Rough figures, taken from calculations and perturbed at random

Formula	Symmetry	System	Method	Remark	Result
monoclinic ZrO2	P21/c	Ti on Zr's site next to interstitial F	approximate hybrid DFT (HSE06)	the host may rearrange around Ti_Zr–F_i(0); Ti_Zr–F_i can rearrange into a lower defect	(0/−) level's depth below the conduction band minimum 3.7 eV
diamond-cubic germanium	Fd-3m, no. 227	substitutional As dopant neighboring a substitutional As dopant	approximate hybrid DFT (HSE06)	-	(2+/+) level's depth below the conduction band minimum 0.48 eV
hafnium(IV) silicate	I4_1/amd, no. 141	Ti-for-Hf substitution neighboring a Si vacancy defect	approximate hybrid DFT (HSE06)	Ti_Hf–v_Si(-4) may not be converged; the host may rearrange around Ti_Hf–v_Si(-5); Ti_Hf–v_Si(-5) may not be converged; Ti_Hf–v_Si can rearrange into a lower defect	(4−/5−) level's depth below the conduction band minimum 1.13 eV
ordered Hf0.5Zr0.5O2	Pc, no. 7	La-for-Zr substitution neighboring an O vacancy defect, ordered alloy structure	approximate hybrid DFT (HSE06)	-	(0/−) level's depth below the conduction band minimum 0.45 eV
β-Ga2O3	C2/m	N on O's site next to N on O's site	approximate hybrid DFT (HSE06)	-	(0/2−) level's depth below the conduction band minimum 0.57 eV